# Neural-network predictions for known or invented materials (not simulated directly)

| formula | space group | theory | electron band mass [m_0] |
|---|---|---|---|
| Cs5V4Ge6Br4Cl26 | P-3m1 | ML-r²SCAN+U+rVV10 | 2.25 |